# Neural-network predictions (not simulated directly)

KBaSbS4 [P21/m]
functional: ML-r2SCAN+rVV10 shifted to the HSE06 gap
zero-frequency electronic birefringence Δn(0): 0.056

CdCoF6 [P-31m]
functional: ML-r2SCAN+U shifted to the HSE06 gap
zero-frequency electronic birefringence Δn(0): 0.029

Ra2NaB5O10 [Pna2_1]
functional: ML-r2SCAN shifted to the HSE06 gap
zero-frequency electronic birefringence Δn(0): 0.0194

K8Nd16Cu7AgSe32 [Cmcm]
functional: ML-r2SCAN+rVV10 shifted to the HSE06 gap
zero-frequency electronic birefringence Δn(0): 0.106

K2EuZnSb2 [Pmc21]
functional: ML-r2SCAN+rVV10 shifted to the HSE06 gap
zero-frequency electronic birefringence Δn(0): 0.28

K4Ru3Br2Cl10O2 [I4/mmm]
functional: ML-r2SCAN+rVV10 shifted to the HSE06 gap
zero-frequency electronic birefringence Δn(0): 0.83

Ac3RuO6 [P2/m]
functional: ML-r2SCAN shifted to the HSE06 gap
zero-frequency electronic birefringence Δn(0): 0.147

VRhF6 [C2/m]
functional: ML-r2SCAN+rVV10 shifted to the HSE06 gap
zero-frequency electronic birefringence Δn(0): 0.169

AlPaO4 [R-3m]
functional: ML-r2SCAN shifted to the HSE06 gap
zero-frequency electronic birefringence Δn(0): 0.062

C2H6CaS6 [Pbca]
functional: ML-r2SCAN+rVV10 shifted to the HSE06 gap
zero-frequency electronic birefringence Δn(0): 0.151

Be5Zn2F12 [C2/m]
functional: ML-r2SCAN shifted to the HSE06 gap
zero-frequency electronic birefringence Δn(0): 0.048

K2CdAsPO7 [C2/c]
functional: ML-r2SCAN shifted to the HSE06 gap
zero-frequency electronic birefringence Δn(0): 0.0179